# Approximate values from a learned model for materials that may not exist

With ML-r²SCAN, we obtain for TiNi4Rh (P6/mmm) a formation enthalpy of -0.29 eV per atom.

Calculations on the W2FeI10 bilayer with ML-r2SCAN+rVV10 (remark: this method failed a lab check) yield a work of separation W_sep of 0.247 J m⁻².

With ML-r2SCAN+rVV10, we obtain for InTaO4(110) with a TiAlN2(001) [rock salt (100)] overlayer (remark: this method failed a lab check) a W_sep of 2.29 J m⁻².

With ML-r²SCAN, we obtain for the gallium–phosphorus anti-site defect pair in GaP (R-3m) (charge: 0) a close anti-site pair energy of 2.20 eV.

With ML-r2SCAN+U, we obtain for V3Fe3AgMoO16 (Pmn21) a valence-band hole effective mass of 12.7 m_e.

With ML-r2SCAN and r2SCAN+rVV10, we obtain for ordered Hg0.25Zn0.75Se (P-43m) an εs of 12.0.

With ML-r2SCAN+rVV10 with HSE06 band edges, we obtain for N on Se's site in Ba3InSe4Br (I4/mcm) (in the growth that favours it most) (remark: further charges may be stable) a defect formation energy E^f for a mid-gap Fermi level of 3.27 eV.

With ML-r2SCAN+rVV10, we obtain for PoSeS (P212121) (temperature: 300) a Tr(κL)/3 of the isotopically pure material at 300 K (BTE, r2SCAN functional) of 1.26 W m⁻¹ K⁻¹.

With ML-r2SCANh, we obtain for a neutral missing nitrogen atom (V_N) in NZr (Fm-3m) (N-rich) an E_f of 3.63 eV.

Calculations on the nickel–lanthanum anti-site defect pair in LaNi5O20Sr9 (Cmmm) (charge: 0) with ML-r²SCAN yield a close anti-site pair energy of 3.99 eV.

Calculations on AgCuAsS4 (I-4) with ML-r²SCAN (remark: without LO-TO splitting) yield a highest Γ-point phonon frequency of 383 cm⁻¹.

Calculations on HfHo2S5 (Pnma) with ML-r2SCAN+rVV10 yield a valence-band hole effective mass of 0.70 m_e.

With ML-HSE06, we obtain for a (2 1 0)-oriented surface of Co2GeO6Zn (Fm-3m) (from the bulk band edges) an IP of 7.79 eV.

With ML-HSE06, we obtain for Cu6Pd5Rh (Immm) an estimated bandgap of 0.00 eV.

Calculations on a dilute As dopant in Sb (R-3m) with ML-r2SCAN+rVV10 yield an enthalpy of solution from the pure element of 0.11 eV.

With ML-r2SCAN with HSE06 band edges, we obtain for Mg on Nb's site in Li3Mg2NbO6 (C2/m) (in the growth that favours it most) (remark: further charges may be stable) a defect formation energy E^f for a mid-gap Fermi level of 0.91 eV.

Calculations on a (1 1 1)-oriented surface of Ba2Ga3KO6 (Fmmm) (from the bulk band edges) with ML-HSE06 yield an IP of 4.11 eV.

With ML-r2SCAN+rVV10, we obtain for GaAs(110) with a HfGe2(021) overlayer (remark: this method failed a lab check) a W_sep of 0.94 J m⁻².

With ML-r2SCAN with HSE06 band edges, we obtain for silicon incorporated on the phosphorus sublattice (Si_P) in AuP2 (P4_32_12) (remark: further charges may be stable) an ε(−1/0) − Ev of 0.11 eV.

Calculations on CuGeSe4Zr (Imma) with ML-r²SCAN yield a rigidity modulus of 25.5 GPa.

Calculations on a CuZn(110) contact to single-layer WS2 with ML-r2SCAN+rVV10 with HSE06 band edges (remark: this method failed a lab check) yield an n-type Schottky barrier height of 0.56 eV.

With ML-r²SCAN, we obtain for a-Al2O3 with a Lu3Nb overlayer (remark: a learned potential made the glass) an unrelaxed W_sep of 4.10 J m⁻².

Calculations on CaLa2O5Ti (Immm) with ML-HSE06 yield an estimated bandgap of 0.17 eV.

With ML-r2SCAN+rVV10, we obtain for CuGaS2(101) with a PrH2(111) overlayer (remark: this method failed a lab check) a W_sep of 1.39 J m⁻².

With ML-r²SCAN, we obtain for Ge2LaPtSb (R-3c) a free-carrier plasma frequency of 3.46 eV.

Calculations on Sm6Sn2GeSb3 (P2/m) with ML-r²SCAN (remark: 4f levels left out) yield an estimated bandgap of 0.00 eV.

With ML-r²SCAN, we obtain for Y4In8Sn3Rh15 (I4/mmm) a rigidity modulus of 59 GPa.

With ML-r²SCAN, we obtain for Mg3Sc2Ni5P10Ru5 (Imm2) a bulk modulus K of 163 GPa.

Calculations on MoNb4Sb4 (I4/m) with ML-r²SCAN yield a rigidity modulus of 55 GPa.

With ML-r2SCAN+rVV10, we obtain for Nb76Ge14Se10 glass (remark: a learned potential made the glass) a tensile modulus of 132 GPa.

With ML-r²SCAN, we obtain for a (0 0 1)-oriented surface of Al11Ca3 (Immm) an E_surf of 0.90 J m⁻².

With ML-r²SCAN, we obtain for the (110) surface of ScPdPtIn (F-43m) an E_surf of 1.22 J m⁻².